Estimated by a model fitted to DFT

1. baddeleyite-type HfO2, substitutional S on the O site and a single Re atom replacing Hf on neighbouring sites: ML-estimated HSE06 reaction energy gain for Re_Hf(+3) + S_O(+2) → Re_Hf–S_O(+5) -0.97 eV
2. hexagonal GaN, Mn occupying one Ga site adjacent to Mn substituting for Ga: estimated HSE06 binding energy (positive if they attract) (Fermi level at the conduction band's bottom) -0.23 eV
3. corundum (Al2O3), Na at an Al site beside a Fe atom occupying an Al site: ML-predicted HSE06 (remark: shallow levels aren't counted) (0/-1) level measured from the valence band maximum 1.5 eV
4. 4H-SiC (P63mc), Cl on Si's site next to F on C's site: estimated HSE06 (remark: shallow levels aren't counted) transition level above valence band (0/-1) 2.63 eV
5. α-quartz SiO2, P on the Si site beside Be on the Si site: ML-estimated HSE06 (remark: shallow levels aren't counted) transition level for +1/0 relative to the VBM 1.08 eV
6. beta-Ga2O3, Ge substituting for Ga directly beside the As_Ga substitutional defect: ML-HSE06 (remark: shallow levels aren't counted) +3/+1 level, VBM-referenced 2.54 eV
7. Si (Fd-3m), Ni(i), q = +1, diamond-cubic: ML-r2SCAN migration barrier 0.19 eV
8. wurtzite AlN (P63mc), first-neighbour pair formed by the Si_Al substitutional defect and Te occupying one N site: ML-predicted HSE06 binding energy (positive if they attract) (Si_Al(+1) + Te_N(0) → Si_Al–Te_N(+1)) 0.68 eV
9. zinc-blende GaP, H interstitial directly beside Cl on the P sublattice: surrogate HSE06 (remark: shallow levels aren't counted) 0/-1 level, VBM-referenced 2.06 eV
10. HfZrO4 (Pc), Cu_Zr-La_Hf complex, an ordered alloy: surrogate HSE06 (remark: shallow levels aren't counted) transition level above valence band (-3/-4) 3.27 eV